# Values estimated by a neural network for real and hypothetical materials

FSiTe (P2) by ML-r²SCAN+rVV10 → static dielectric constant 7.8